| Compound | Space group | System | Functional | Remark | VBM depth below vacuum [eV] |
|---|---|---|---|---|---|
| Al6GaO18Sr6Y(3-2-12) surface | R-3, no. 148 | from the bulk band edges | ML-DFT-r2SCAN | - | 6.29 |
| La4S4Te3(60-5) surface | C2/m, no. 12 | from the bulk band edges | ML-DFT-HSE06 | - | 5.63 |
| FO2SrTi(210) surface | Pnma, no. 62 | from the bulk band edges | ML-DFT-HSE06 | - | 3.32 |
| Ag2GeMgS4(210) surface | Pna2_1, no. 33 | from the bulk band edges | ML-DFT-HSE06 | - | 6.70 |
| ordered Rb0.8K0.2Br(101) surface | I4/mmm, no. 139 | from the bulk band edges | ML-DFT-HSE06 | - | 6.43 |
| DyLi3P2(0001) surface | P-3m1, no. 164 | from the bulk band edges | ML-DFT-HSE06 | 4f levels left out | 3.03 |
| CaLi2O7P2(0001) surface | R32, no. 155 | from the bulk band edges | ML-DFT-HSE06 | - | 6.32 |
| AgO2Y(10-14) surface | R-3m, no. 166 | from the bulk band edges | ML-DFT-HSE06 | - | 5.57 |
| strontium selenate(001) surface | I4_1/a, no. 88 | from the bulk band edges | ML-DFT-r2SCAN | - | 7.83 |
| aluminum monotelluride(0001) surface | P6_3/mmc, no. 194 | from the bulk band edges | ML-r²SCAN+rVV10 | - | 4.88 |
| Li2SnBr6 | P4/mnc | (101) surface, from the bulk band edges | ML-r²SCAN+rVV10 | - | 7.23 |
| scandium disilicate(20-1) surface | C2/c, no. 15 | from the bulk band edges | ML-DFT-r2SCAN | - | 8.09 |
| BBa2Ca6O8P(10-10) surface | P6_3/mmc, no. 194 | from the bulk band edges | ML-DFT-r2SCAN | - | 2.52 |
| GaPbS3(100) surface | C2/m, no. 12 | from the bulk band edges | ML-DFT-HSE06 | - | 5.73 |
| CaHf2O7Pb2(001) surface | P-42_1m, no. 113 | from the bulk band edges | ML-DFT-HSE06 | - | 5.11 |
| Ca2S4Sn(010) surface | Fddd, no. 70 | from the bulk band edges | ML-r²SCAN+rVV10 | - | 6.22 |
| As2BaBe2(112) surface | I4/mmm, no. 139 | from the bulk band edges | ML-DFT-r2SCAN | - | 3.92 |
| K3La2O12V3(20-1) surface | C2/c, no. 15 | from the bulk band edges | ML-DFT-HSE06 | - | 7.01 |
| K2Li2PuS4(101) surface | C2/m, no. 12 | from the bulk band edges | ML-DFT-r2SCAN | - | 4.58 |
| C3Ga4(21-31) surface | R-3m, no. 166 | from the bulk band edges | ML-DFT-HSE06 | - | 4.44 |
| F2LuO4Y2(110) surface | Pnma, no. 62 | from the bulk band edges | ML-DFT-HSE06 | - | 6.51 |
| Sr2FeWO6 | P21/c | (010) surface, from the bulk band edges | ML-DFT-HSE06 | - | 5.11 |
| MgHgTe2 | Cm | (010) surface, from the bulk band edges | ML-r²SCAN+rVV10 | - | 5.57 |
| F12Ir2RbTl3(211) surface | P23, no. 195 | from the bulk band edges | ML-DFT-r2SCAN | - | 6.10 |
| MgO3Zn2(112) surface | I4/mmm, no. 139 | from the bulk band edges | ML-DFT-HSE06 | - | 6.08 |
| CaZr4(PO4)6 | R-3 | (0001) surface, from the bulk band edges | ML-DFT-r2SCAN | - | 8.15 |
| Mg5Mn5Te2Se8 | I-4 | (102) surface, from the bulk band edges | ML-DFT-HSE06 | - | 6.48 |
| Rb2Ce2S5 | Cmce | (041) surface, from the bulk band edges | ML-DFT-HSE06 | - | 5.08 |
| RbMgPO4·H2O | Pmn21 | (001) surface, from the bulk band edges | ML-DFT-HSE06 | - | 6.71 |
| RbMgAsO4·H2O(110) surface | Pmn2_1, no. 31 | from the bulk band edges | ML-DFT-HSE06 | - | 7.25 |
| AgO3V(211) surface | Pm-3m, no. 221 | from the bulk band edges | ML-DFT-HSE06 | - | 7.11 |
| gallium tantalate(100) surface | Pna2_1, no. 33 | from the bulk band edges | ML-DFT-HSE06 | - | 8.88 |